Compound, Symmetry, Method, Direct absorption onset at α = 10 μm⁻¹ [eV]
TiNb(PO4)3, R3c, ML-r2SCAN shifted to the HSE06 gap, 4.70
monoclinic KFeTeO₄, C2/c, ML-r2SCAN shifted to the HSE06 gap, 3.68